Output of a DFT surrogate for known or invented materials.

LiLa2NbO6 in P21/c was studied in ML-HSE06, where its static dielectric constant equals 35.8.
Within ML-r2SCAN+rVV10, Ga6H16BrN in P21 is found to have an electron effective mass of 1.02 m_e.
Within ML-r2SCAN, Sc3ZrP4 in Cmmm, orthorhombic is found to have a plasma frequency of 4.28 eV.
Within ML-r2SCAN, the (010) facet of MnPdTaO6 in Pc, monoclinic is found to have a surface energy of 1.16 J/m2.